Estimated by a model fitted to DFT

bulk 2H-WS2, nearest-neighbour pair of the Se_S substitutional defect and Ca on the W sublattice by ML-predicted HSE06 (remark: shallow levels aren't counted) -> transition level above valence band (0/-1) 0.36 eV
ZB GaAs, nearest-neighbor pair of a Cu interstitial and a Si_Ga substitution by ML-estimated HSE06 (remark: shallow levels aren't counted) -> +2/0 charge-state transition energy above the VBM 0.88 eV
4H-SiC, nearest-neighbor pair of Si replacing a C atom and Pt substituting for Si by ML-predicted HSE06 (remark: shallow levels aren't counted) -> transition level above valence band (-2/-3) 3.13 eV
CaF2 (Fm-3m), single Mn interstitial adjacent to substitutional N on the F site by ML-predicted HSE06 (remark: shallow levels aren't counted) -> +1/0 thermodynamic level (from VBM) 4.36 eV
β-Ga2O3, W occupying one Ga site directly beside one F atom in place of a host O atom by surrogate HSE06 (remark: shallow levels aren't counted) -> ε(+2/+1) referenced to the valence band edge 2.98 eV
zinc-blende InP (F-43m), rhenium at an indium site paired with a hydrogen interstitial by ML-estimated HSE06 (remark: shallow levels aren't counted) -> energy of the 0/-1 transition above the valence band top 1.34 eV
monoclinic ZrO2 (P21/c), Te-on-O substitution immediately neighbouring the N-on-O substitution by estimated HSE06 (remark: shallow levels aren't counted) -> location of ε(+5/+3) above the valence band edge 1.22 eV
β-Si3N4, Hf on Si's site next to Se on N's site by ML-HSE06 (remark: shallow levels aren't counted) -> E(-2/-3) − E_VBM 5.53 eV
bixbyite Y2O3, Sb on Y's site next to W on Y's site by surrogate HSE06 (remark: shallow levels aren't counted) -> transition level above valence band (0/-1) 4.39 eV
wurtzite GaN, Fe in place of one Ga atom next to an extra, interstitial Ga atom by ML-predicted HSE06 (remark: shallow levels aren't counted) -> thermodynamic charge transition level (+3/+2) from the valence band 0.6 eV
alpha-quartz SiO2, single Si interstitial next to a single Hf atom replacing Si by ML-HSE06 (remark: shallow levels aren't counted) -> +2/+1 level relative to the VBM 4.15 eV
silicon, Pt_Si-Co_i complex by estimated HSE06 (remark: shallow levels aren't counted) -> +1/0 ionization level above the VBM 0.48 eV